For Cr2Ga2O: ML-estimated bulk modulus ≈ 100 gigapascals
For TlMgCl₃: ML-estimated highest phonon frequency ≈ 301 cm⁻¹